Estimates, from a fitted model

# ML-estimated volume per atom [Å³]; ML-estimated melting point [K]; ML-estimated bulk modulus [gigapascals]
As2LiO6Rb = 14.65 1025 40.3
H8N3O6Ru4 = 8.55 849 77
Li3NdAs2 = 18.38 1593 53
HoMo2P6 = 15.95 1792 158
GePb2Se4 = 28.0 922 28.6
Ga5Li7S6 = 17.60 981 40.6
AlAs2ClH4O7 = 11.97 711 34.4
O14P5Rb3 (Pbam, orthorhombic) = 15.42 917 31.2
I2Pb2Se = 35.7 837 24.5
DyP2Si = 20.3 1616 80
CdGaLa = 25.1 1280 62
Mg2Pr5Sn7 (P2_12_12_1, orthorhombic) = 27.5 1470 59
HoInRu2 = 17.92 1835 144
Ba0.6Eu0.4Ca4Cu2N4 = 18.36 1453 78
Al10LaRu2 (Cmcm, orthorhombic) = 17.13 1614 104
Zn0.24Fe0.76S = 18.64 1495 67
KBPt3 = 16.15 1492 141
O11Si3Sr5 = 14.52 2042 91
BiLi2Mn3O8 = 10.45 1450 130
Ga2H6O18P6Sr3 = 12.32 984 47.3
Br10Eu3Hg = 31.3 785 23.2
MgSi0.85Ge0.15O3 = 10.12 1728 152
Al2ClO9Te3 = 14.81 1117 39.4
Al2Fe = 13.07 1501 134